Estimated by a model fitted to DFT

Task: estimate the ML-estimated r2SCAN result for Ag_i migration in diamond-cubic C [Fd-3m] (singly positive).
Answer: migration barrier 2.38 eV

Task: estimate the ML-HSE06 result for diffusion of carbon-site lutetium via carbon vacancies in 4H-SiC [P6_3mc] (singly positive).
Answer: migration barrier 6.41 eV

Task: estimate the ML-predicted HSE06 result for diffusion of oxygen-site silicon via oxygen vacancies in θ-Al2O3 [C2/m] (doubly positive).
Answer: migration barrier 2.7 eV

Q: What does ML-estimated r2SCAN give for diffusion of aluminum-site iron via aluminum vacancies in wurtzite AlN [P6_3mc] (singly negative)?
A: The migration barrier is 2.7 eV.

Q: What does surrogate r2SCAN give for Se_i migration in rhombohedral LiTaO3 [R3c] (doubly negative)?
A: The migration barrier is 1.27 eV.

Task: estimate the surrogate r2SCAN result for Br_i migration in tetragonal SnO [P4/nmm] (singly negative).
Answer: migration barrier 0.37 eV

Task: estimate the ML-r2SCAN result for He_i migration in rocksalt TiN [Fm-3m].
Answer: migration barrier 0.82 eV

Q: What does ML-predicted HSE06 give for C migration by the interstitial mechanism in Ge [Fd-3m] (diamond-cubic, charge +2)?
A: The migration barrier is 0.75 eV.

Task: estimate the ML-HSE06 result for diffusion of arsenic-site phosphorus via arsenic vacancies in zincblende AlAs [F-43m] (singly negative).
Answer: migration barrier 2.49 eV

Q: What does ML-r2SCAN give for Mn migration by the interstitial mechanism in HfO2 [P21/c] (monoclinic, charge 0)?
A: The migration barrier is 2.61 eV.

Task: estimate the ML-predicted HSE06 result for Sn_i migration in zincblende CdTe [F-43m] (net charge +4).
Answer: migration barrier 1.27 eV

Q: What does ML-estimated r2SCAN give for Br migration by the interstitial mechanism in BN [P63/mmc] (hexagonal, charge +3)?
A: The migration barrier is 0.68 eV.